Rough figures, taken from calculations and perturbed at random.

We report the approximate r²SCAN activation energy of diffusion for Si migration by the vacancy mechanism in Ru (P63/mmc, hcp, on Ru's site, paired with a vacancy of Ru) as 4.75 eV.
Estimated activation energy of diffusion for Ni-vacancy-assisted migration of Ni-site Mg in fcc Ni (#225) (approximate r²SCAN): about 2.18 eV.
System: Ti-vacancy-assisted migration of Ti-site Co in hcp Ti (#194) (remark: The search reached its limit of time before it had tried every likely hop, so a lower path is likelier than usual); functional: approximate r²SCAN; activation energy of diffusion: about 2.60 eV.
With approximate r²SCAN, the activation energy of diffusion for Ag-vacancy-assisted migration of Ag-site W in fcc Ag (#225) (remark: The lowest form has the vacancy as far from the guest as the definition allows, so they may repel, and be kept together only by the definition) is about 2.06 eV.
For the activation energy of diffusion for Co-vacancy-assisted migration of Co-site Ge in hcp Co (#194), the approximate r²SCAN value is about 2.58 eV.
Approximate r²SCAN puts the activation energy of diffusion for Co-vacancy-assisted migration of Co-site Ga in hcp Co (#194) at 2.64 eV.
With exchange and correlation described by approximate r²SCAN, the activation energy of diffusion for Rh-vacancy-assisted migration of Rh-site Ni in fcc Rh (#225) is 3.73 eV.
The table lists the approximate r²SCAN activation energy of diffusion for Ta-vacancy-assisted migration of Ta-site Zr in bcc Ta (#229) as 3.2 eV.
If you need the activation energy of diffusion for Ga migration by the vacancy mechanism in Ni (Fm-3m, fcc, on Ni's site, paired with a vacancy of Ni), approximate r²SCAN gives 2.4 eV.
Modelling Al-vacancy-assisted migration of Al-site Au in fcc Al (#225) with approximate r²SCAN, one finds that the activation energy of diffusion is 1.4 eV.
